Values estimated by a neural network for materials that may not exist (not first-principles results).

Te4H12O3N2 (space group C2/c) was studied in ML-r²SCAN with spin–orbit coupling, where its α (VB spin splitting) equals 0.000 eV Å.
Within ML-r2SCAN, Gd3Be2Al2S6F7 (space group C2/c) is found to have a vibrational Helmholtz free energy at 1000 K of -272 meV/atom.